Surrogate-model predictions

Calculations on Lu on the Hf sublattice next to one C atom in place of a host O atom in HfO2 in Pca21 with ML-predicted HSE06 (remark: shallow levels aren't counted) yield a ε(+3/+2) referenced to the valence band edge of 3.01 eV.